Machine-learning estimates, not calculations

ML-predicted r2SCAN+rVV10 gives Pbcm TlF(001) on a Fdd2 PtF$_{4}$(010) substrate an ideal work of separation of 0.7 J/m2.
ML-predicted r2SCAN+rVV10 predicts that Pm$\bar{3}$m YAg(100) on a R$\bar{3}$m PdCoO$_{2}$(01$\bar{1}$2) substrate has an ideal work of separation of 3.9 J/m2.
ML-predicted r2SCAN+rVV10 gives Cmcm BaZnOS(010) on a R$\bar{3}$m CuAlO$_{2}$(01$\bar{1}$2) substrate an ideal work of separation of 1 J/m2.
ML-predicted r2SCAN+rVV10 predicts that Fddd Sc$_{2}$Te$_{3}$(001) on a F$\bar{4}$3m CdTe(110) substrate has an ideal work of separation of 0.3 J/m2.
ML-predicted r2SCAN+rVV10 gives P$\bar{4}$2$_{1}$m BaSe$_{3}$(100) on an I4$_{1}$/a CaZnF$_{4}$(112) substrate an ideal work of separation of 0.7 J/m2.
ML-predicted r2SCAN+rVV10 predicts that Ia$\bar{3}$ Dy$_{2}$O$_{3}$(110) on a Fm$\bar{3}$m K$_{2}$Pt(110) substrate has an ideal work of separation of 1 J/m2.
ML-predicted r2SCAN+rVV10 predicts that P-4m2 InGaSb2(100) [zincblende (110)] on Pm-3m CsHgF3(100) has an ideal work of separation of 1.1 J/m2.
ML-predicted r2SCAN+rVV10 predicts that I4/m Nb$_{4}$N$_{5}$(100) on a Pm$\bar{3}$m HoHg(110) substrate has an ideal work of separation of 2.7 J/m2.
ML-predicted r2SCAN+rVV10 gives I4/mmm WSi$_{2}$(101) on a P4/mmm TaRu(101) substrate an ideal work of separation of 4.4 J/m2.
ML-predicted r2SCAN+rVV10 gives Fm$\bar{3}$m ScSb(100) on a Pnma Ni$_{3}$B(010) substrate an ideal work of separation of 2.8 J/m2.
ML-predicted r2SCAN+rVV10 gives Fm-3m GdSb(100) on I4/mmm Na2HgO2(001) (remark: this method failed a lab check: work of separation) an ideal work of separation of 0.9 J/m2.
ML-predicted r2SCAN+rVV10 predicts that I4/mcm W$_{5}$Si$_{3}$(100) on a Cmcm TaB(010) substrate has an ideal work of separation of 3.5 J/m2.
ML-predicted r2SCAN+rVV10 gives Cmcm ZrGe$_{2}$(010) on a F$\bar{4}$3m AlP(110) substrate (remark: this method failed a lab check: work of separation) an ideal work of separation of 1.8 J/m2.
ML-predicted r2SCAN+rVV10 gives R-3m KHoS2(10-14) on P42/mnm ZnF2(101) an ideal work of separation of 0.8 J/m2.
ML-predicted r2SCAN+rVV10 predicts that I4/mmm MoSi$_{2}$(110) on a Pnma Pt$_{3}$Ge$_{2}$(101) substrate has an ideal work of separation of 2.8 J/m2.
ML-predicted r2SCAN+rVV10 predicts that Pm$\bar{3}$m NdZn(111) on a Fd$\bar{3}$m LiGa(111) substrate has an ideal work of separation of 1.6 J/m2.